Q: What does ML-r2SCAN give for LaTi4Bi2 (P4_2/mnm)?
A: The resistivity times mean free path is 42 ×10⁻¹⁶ Ω m².

Task: estimate the ML-r2SCAN result for Ta2ON2 (Ibca).
Answer: resistivity times mean free path 16 ×10⁻¹⁶ Ω m²